We used a machine-learned model to estimate what the named method would give for every value below; these are not calculations or measurements. Some random noise has been added.

The surrogate HSE06 data give the binding energy (positive if they attract) (between neutral defects) for Cd on Ge's site next to In on Si's site in zinc-blende SiGe (F-43m, an ordered alloy) as 1.13 eV.
Method: surrogate HSE06; property: total neutral-cluster binding energy; structure: the S2Zn2V complex in diamond cubic Si (Fd-3m, no. 227); value: 9.2 eV.
Going by surrogate HSE06, the binding energy (positive if they attract) (between neutral defects) for Sr on Si's site next to interstitial Mn in diamond cubic Si (Fd-3m) should be 2.7 eV.
We report the surrogate HSE06 association energy (energy cost of separating the pair) for neutral pair from neutral constituents for the (Na_Si–Pd_Si) defect complex in diamond cubic silicon as 2.0 eV.
For the binding energy Eb (neutral pair from neutral constituents, isolated defects minus complex) of the F_Si–Auᵢ pair in diamond cubic elemental silicon, surrogate HSE06 yields about 3.5 eV.
For the total binding energy (neutral cluster relative to all its separate neutral parts, positive if bound) of the B2TeV cluster in Si-I, surrogate HSE06 yields 4.6 eV.
Estimated trap binding energy (last interstitial only, all species neutral, positive if trapped) for vanadium at an interstitial site held at a vacancy decorated with three In on adjacent substitutional sites in elemental silicon (surrogate HSE06): about 1.59 eV.
